# ML estimates for possibly hypothetical materials (not simulated directly)

[ML-hybrid DFT (HSE06)] Sc3Cr2Fe2Cu4NiO12 (P1): estimated bandgap = 2.38 eV
[ML-hybrid DFT (HSE06)] La2Sc3MnCuN2 (Pca21, #29): estimated bandgap = 0.00 eV
[ML-r2SCAN+rVV10] Pb(001)/TiSi-terminated Ti5Si3(0001) (Mn5Si3 structure) interface (remark: this method failed a lab check): W_sep = 1.50 J/m^2
[ML-r2SCAN+U and HSE06] Y2NiPdSe6 (P21/c, #14): static dielectric constant κ = 23.0
[ML-r2SCAN+rVV10] K2SrPaS4 (P2/m), neutral Pa vacancy, Pa-rich: E_f = 3.95 eV
[ML-DFT (r2SCAN)] Zr4N (201) (Cmmm, #65): surface energy γ = 1.87 J/m^2
[ML-r2SCAN+rVV10 with HSE06 band edges] hexagonal Ti(0001) on cubic BaTe(100) (remark: this method failed a lab check): n-type Schottky barrier = 0.02 eV
[ML-r2SCAN+rVV10] La3PF5 (P-1, #2): bulk modulus K = 75 GPa